Machine-learning estimates (not first-principles results):

At the ML-r2SCAN level, a MoSi3(120) slab (Pbcm) shows a work function φ of 4.61 eV. According to ML-r²SCAN with HSE06's shift, glassy yttrium niobium oxide (Nb/(Y+Nb) = 0.29) (remark: a learned potential made the glass; this method failed a lab check) has an estimated Tauc gap energy E_T of 4.57 eV. According to ML-r²SCAN+rVV10 with HSE06 band edges, P4/nmm CaHBr(001) on P4mm BaTiO3(100) has a ΔE_v (CaHBr relative to BaTiO3) of -0.62 eV. At the ML-r²SCAN with HSE06 band edges level, the oxygen self-interstitial (O_i) in Ca2PdSnO6 (P21/c) (remark: further charges may be stable) shows a (-/0) CTL above the VBM of 2.30 eV. According to ML-r2SCAN, Mg10(PO4)6Se (P-3) has an estimated E_g of 4.54 eV. According to ML-r2SCAN, Al2Mo4Bi3P (P-4m2) has a plasma energy of 2.87 eV. At the ML-r²SCAN+rVV10 level, IrO2(110)/monolayer BiOCl shows an unrelaxed interfacial cleavage energy of 0.82 J m-2. According to ML-r²SCAN+rVV10, AuRu11O48 (P1) has an estimated E_g of 0.69 eV.